# Machine-learning estimates for known or invented materials (not first-principles results)

We ran ML-r2SCAN on ErK3Ge2O7 (P6_3/mcm) and found that its DOS effective mass m*_DOS (holes) is 4.0 m_e.
We ran ML-r2SCAN on CaIn5PRh3 (C2/m) and found that its minimum Drude plasma frequency over polarization directions is 2.63 eV.